Within ML-r2SCAN+rVV10, amorphous Si61Al39 oxynitride with 84% N (remark: a learned potential made the glass) is found to have a Young's modulus E of 231 GPa.

Within ML-r2SCAN+rVV10 with HSE06 band edges, the ZnTe(110) [F-43m]/Cu2MgSiSe4(010) [Pmn2_1] heterointerface is found to have a valence band offset Ev(ZnTe) − Ev(Cu2MgSiSe4) of 0.31 eV.

Within ML-r2SCAN with HSE06 band edges, antisite P on the As sublattice in tetragonal Ba3Mn6SbAs2P3 (I4mm, tetragonal) (remark: further charges may be stable) is found to have a (+1/0) donor level above the valence band of 0.02 eV.

monoclinic NaAgAl2S4 (Pc, monoclinic) was studied in ML-r²SCAN, where its estimated Eg equals 3.22 eV.

Within ML-GGA-PBEsol, orthorhombic Hf2Cr5B3N (Pnn2, orthorhombic) is found to have an intrinsic resistivity at 300 K of 76 μΩ-cm.

rhombohedral La7MgMn4Fe3O24 (R3, rhombohedral) was studied in ML-HSE, where its high-frequency dielectric constant ε∞ equals 5.77.

Within ML-r2SCAN+rVV10 with HSE06 band edges, an YZn(110) [Pm-3m] contact to La2Hf2O7(110) [Fd-3m] (remark: this method failed a lab check) is found to have an electron barrier height of 1.52 eV.

Within ML-HSE, C on O's site in Pb3(BO3)2 (R-3) (remark: further charges may be stable) is found to have a (+1/0) donor level above the valence band of 1.84 eV.

RbSc5S8 (I-4) was studied in ML-r²SCAN, where its formation energy per atom equals -2.09 eV atom⁻¹.

Within ML-r²SCAN, Li5Mg8Zn8Pt2 (P-1) is found to have an ωp of 5.19 eV.

Sr2Ga6S11 (Aem2) was studied in ML-r2SCAN+rVV10, where its bulk modulus B0 equals 40.5 GPa.

Within ML-r2SCAN+rVV10, MgPNS2 (P41) is found to have a CBM effective mass of 1.33 m_e.

Within ML-r²SCAN, TlAlV2O8 (C2/m) is found to have an electronic contribution to the dielectric constant from r2SCAN of 4.15.

orthorhombic ZnScInS4 (Imma, orthorhombic) was studied in ML-r2SCAN+rVV10 (remark: without LO-TO splitting), where its highest Γ-point phonon frequency equals 375 cm-1.

InSe monolayer/TiTe2 was studied in ML-r2SCAN+rVV10 with HSE06 band edges (remark: this method failed a lab check), where its electron barrier height equals 0.92 eV.

amorphous tantalum indium oxide (In/(Ta+In) = 0.4) was studied in ML-r2SCAN+rVV10 (remark: a learned potential made the glass), where its density (d) equals 7.58 g/cm³.

Within ML-r2SCAN+rVV10, monoclinic HgPb6Se5S3 (C2/m, monoclinic) is found to have a rigidity modulus of 19.6 GPa.

Within ML-r2SCAN+rVV10, amorphous Ti-C-B alloy (14 at.% C and 7 at.% B, balance Ti, ρ = 2.176 g/cm³) (remark: a learned potential made the glass) is found to have an energy of formation ΔEf of -0.10 eV atom⁻¹.

a-SiSrTiON (25.1 at.% Si, 8.7 at.% Sr, 6 at.% Ti, 39.2 at.% O and 21.1 at.% N) was studied in an ML model of a learned potential, where its mass per unit volume equals 3.26 g/cm³.

Within ML-r²SCAN, rhombohedral SrAuCuIn (R3m, rhombohedral) is found to have a rigidity modulus of 23.9 GPa.

Within ML-r2SCAN+rVV10, amorphous silicon potassium sodium oxide (K/(Si+K+Na) = 0.19, Na/(Si+K+Na) = 0.06) (remark: a learned potential made the glass) is found to have an energy of formation ΔEf of -2.87 eV atom⁻¹.

Within ML-r2SCAN+rVV10 with HSE06 band edges, a ThN(100) [Fm-3m] contact to BeO(10-10) [P6_3mc] (remark: this method failed a lab check) is found to have an electron barrier height of 3.79 eV.

amorphous Si58La32Al10 oxynitride with 33% N was studied in ML-r²SCAN (remark: a learned potential made the glass), where its per-atom formation energy equals -2.56 eV atom⁻¹.

Within ML-r2SCAN+rVV10 with HSE06 band edges, the Sn(100)/diamond-type C(001) interface is found to have an electron barrier height of 4.43 eV.

hexagonal Sc6RuTe2 (P-62m, hexagonal) was studied in ML-r²SCAN, where its ωp equals 1.90 eV.

Within ML-r²SCAN, Rb2Na2Ta4TiO14 (Fm-3m) is found to have an estimated Eg of 2.52 eV.

Within ML-G0W0 with spin-orbit coupling, triclinic (NH4)3CsSn4Br12 (P1, triclinic) is found to have an estimated Eg of 3.39 eV.

hexagonal Sr3SbN (P6_3/mmc, hexagonal) was studied in ML-r2SCAN and r2SCAN+rVV10, where its static εr equals 23.8.

Within ML-r2SCAN+rVV10 with HSE06 band edges, the HfO2(110) [Fm-3m]/NaErS2(10-14) [R-3m] heterointerface (remark: 4f levels left out) is found to have a valence band offset Ev(HfO2) − Ev(NaErS2) of -1.76 eV.

PdTe on AlGaN2(10-10) was studied in ML-r2SCAN with HSE06 band edges (remark: this method failed a lab check), where its electron barrier height equals 2.20 eV.

Within ML-r²SCAN, monoclinic RbC4O4N3H2 (P2_1/c, monoclinic) is found to have a high-frequency dielectric constant ε∞ of 2.74.

The (116) surface of PdZn6In (I4/mmm) was studied in ML-r²SCAN, where its surface energy per unit area equals 0.78 J/m².